cubic K3Ni20P6 [Fm-3m] by ML-PBEsol, from the Fermi surface => mean plasma frequency 2.2 eV
trigonal TiNi3Zn2 [P-3m1] by ML-DFT-r2SCAN => shear modulus of elasticity 53 GPa